Estimates for ideal, clean interfaces

Ta3I7(001) (Cmce)/RbLaO2(10-14) (R-3m) interface by estimated r2SCAN+rVV10 → separation work 0.3 J/m²
NbP(103) (I41md)/GeSb2Te4(0001) (R-3m) interface by estimated r2SCAN+rVV10 (remark: this method failed a lab check: work of separation) → separation work 0.6 J/m²